Crystal	Functional	Remark	Result
P-4m2 CdZnTe2(100) [zincblende (110)] on R-3m MgCN2(01-12)	ML-r2SCAN+rVV10 with HSE06 band edges	-	VBO (CdZnTe2 − MgCN2) 1.29 eV
Ba2CaWO6(001) on top of HfSe2(0001)	ML-r2SCAN+rVV10 with HSE06 band edges	-	VBO (Ba2CaWO6 − HfSe2) -0.86 eV
P4/nmm SnO(001) on I4/mmm Na2HgO2(110)	ML-r2SCAN+rVV10 with HSE06 band edges	-	VBO (SnO − Na2HgO2) 1.71 eV
Lu2SiO5(11-1) on top of Nd2O2Se(01-11), lattice match 3	ML-r2SCAN+rVV10 with HSE06 band edges	4f levels left out	VBO (Lu2SiO5 − Nd2O2Se) -2.38 eV
KYS2(0001) on top of BaTe(100)	ML-r2SCAN+rVV10 with HSE06 band edges	-	VBO (KYS2 − BaTe) 1.24 eV
F-43m NbFeSb(100) on Fd-3m Ge(110)	ML-r2SCAN+rVV10 with HSE06 band edges	-	VBO (NbFeSb − Ge) -0.80 eV
Ba4As2O(001) on top of LiCl(100)	ML-r2SCAN+rVV10 with HSE06 band edges	-	VBO (Ba4As2O − LiCl) 3.89 eV
HfS2(0001) on top of YF3(010)	ML-r2SCAN+rVV10 with HSE06 band edges	-	VBO (HfS2 − YF3) 4.01 eV
SnS(100) on top of LuPO4(100)	ML-r2SCAN+rVV10 with HSE06 band edges	-	VBO (SnS − LuPO4) 4.12 eV
Ca4Bi2O(001) on top of BiO2(11-1)	ML-r2SCAN+rVV10 with HSE06 band edges	-	VBO (Ca4Bi2O − BiO2) 2.64 eV
Ba4As2O(101) on top of hexagonal MoS2(0001)	ML-r2SCAN+rVV10 with HSE06 band edges	-	VBO (Ba4As2O − MoS2) 0.94 eV
MgH2(110) on top of AgInTe2(001)	ML-r2SCAN+rVV10 with HSE06 band edges	-	VBO (MgH2 − AgInTe2) -2.46 eV
F-43m BN(100) on Pn-3m Cu2O(111)	ML-r2SCAN+rVV10 with HSE06 band edges	-	VBO (BN − Cu2O) -0.81 eV
Sr2B2O5(001) on top of InTaO4(010)	ML-r2SCAN+rVV10 with HSE06 band edges	-	VBO (Sr2B2O5 − InTaO4) 0.12 eV
InP(100) on top of Li3NbO4(110)	ML-r2SCAN+rVV10 with HSE06 band edges	-	VBO (InP − Li3NbO4) 3.20 eV
PbBrF(001) on top of As2Te3(100)	ML-r2SCAN+rVV10 with HSE06 band edges	-	VBO (PbBrF − As2Te3) -2.68 eV
RbBr(110) on top of Si(110), lattice match 2	ML-r2SCAN+rVV10 with HSE06 band edges	-	VBO (RbBr − Si) -3.18 eV
KBr(100) on top of AgYTe2(100), lattice match 2	ML-r2SCAN+rVV10 with HSE06 band edges	-	VBO (KBr − AgYTe2) -0.86 eV
V2O5(001) on top of PbS(111)	ML-r2SCAN+rVV10 with HSE06 band edges	-	VBO (V2O5 − PbS) -2.60 eV
Fm-3m Li2O(111) on I-4 Cu2ZnSnS4(100)	ML-r2SCAN+rVV10 with HSE06 band edges	-	VBO (Li2O − Cu2ZnSnS4) 0.18 eV
KZnF3(110) on top of AlAs(110)	ML-r2SCAN+rVV10 with HSE06 band edges	-	VBO (KZnF3 − AlAs) -4.34 eV
LiRhO2(0001) on top of MgF2(110)	ML-r2SCAN+rVV10 with HSE06 band edges	-	VBO (LiRhO2 − MgF2) 6.47 eV
orthorhombic CaSnO3(001) on top of SnO2(110)	ML-r2SCAN+rVV10 with HSE06 band edges	-	VBO (CaSnO3 − SnO2) -0.26 eV
SrAl4O7(100) on top of CaCN2(01-12)	ML-r2SCAN+rVV10 with HSE06 band edges	-	VBO (SrAl4O7 − CaCN2) -1.55 eV
Fm-3m NaF(100) on C2/c Li3TaO4(001)	ML-r2SCAN+rVV10 with HSE06 band edges	-	VBO (NaF − Li3TaO4) -2.15 eV
SrF2(110) on top of GdGaO3(100), lattice match 2	ML-r2SCAN+rVV10 with HSE06 band edges	4f levels left out	VBO (SrF2 − GdGaO3) -2.31 eV
RbI(110) on top of zincblende MgS(110)	ML-r2SCAN+rVV10 with HSE06 band edges	-	VBO (RbI − MgS) 0.18 eV
AlF3(0001) on top of Ta2O5(100)	ML-r2SCAN+rVV10 with HSE06 band edges	-	VBO (AlF3 − Ta2O5) -3.14 eV
SrZn2P2(10-11) on top of Ca2Ta2O7(100), lattice match 2	ML-r2SCAN+rVV10 with HSE06 band edges	-	VBO (SrZn2P2 − Ca2Ta2O7) 2.05 eV
AgLaOS(001) on top of CdZnTe2(100) [zincblende (110)]	ML-r2SCAN+rVV10 with HSE06 band edges	-	VBO (AgLaOS − CdZnTe2) -0.05 eV
hexagonal Si3N4(11-20) on top of BaF2(111)	ML-r2SCAN+rVV10 with HSE06 band edges	-	VBO (Si3N4 − BaF2) 3.38 eV
GaP(110) on top of Bi2S3(100), lattice match 2	ML-r2SCAN+rVV10 with HSE06 band edges	-	VBO (GaP − Bi2S3) 1.03 eV